Estimated by a model fitted to DFT

ML-r2SCAN+rVV10 gives a Ti(0001)/Al2O3(11−20) (corundum type) stack (remark: this method failed a lab check: a work of adhesion's change between two substrates) a work of separation of 2.73 J/m².
ML-r2SCAN+rVV10 predicts that ScAs(100) (Fm-3m)/Sc5Ge3(10-10) (P6_3/mcm) has a work of separation of 1.96 J/m².
ML-r2SCAN+rVV10 predicts that HfB12(100) (Fm-3m)/TaB(010) (Cmcm) has a work of separation of 5.21 J/m².
ML-r2SCAN+rVV10 predicts that NbAs(001) (I4_1md)/NaYS2(10-14) (R-3m) (remark: this method failed a lab check: work of separation) has a work of separation of 1.25 J/m².
ML-r2SCAN+rVV10 predicts that TaP(101) (I4_1md)/YPd3(100) (Pm-3m) has a work of separation of 3.6 J/m².
ML-r2SCAN+rVV10 predicts that AuSn(0001) (P6_3/mmc)/HfB12(100) (Fm-3m) has a work of separation of 2.46 J/m².
ML-r2SCAN+rVV10 predicts that Nb3Au(100) (Pm-3n)/CaZnF4(001) (I4_1/a) (remark: this method failed a lab check: work of separation) has a work of separation of 1.57 J/m².
ML-r2SCAN+rVV10 predicts that ZrIr3(100) (Pm-3m)/CaF2(111) (Fm-3m) (remark: this method failed a lab check: work of separation) has a work of separation of 0.79 J/m².
ML-r2SCAN+rVV10 predicts that W(100) (Pm-3n)/Th(100) (Fm-3m) has a work of separation of 4.29 J/m².
ML-r2SCAN+rVV10 gives CaCd2As2(0001) (P-3m1)/TlBiS2(10-11) (R-3m) a work of separation of 0.49 J/m².
ML-r2SCAN+rVV10 gives Zr(0001) on Sc-ended ScB2(11−21) (aluminium diboride structure) (remark: this method has passed no lab check, and failed one on pairs that react) a work of separation of 2.77 J/m².
ML-r2SCAN+rVV10 gives Pm-3m NbO(100) on P4/mmm TaRu(111) a work of separation of 4.22 J/m².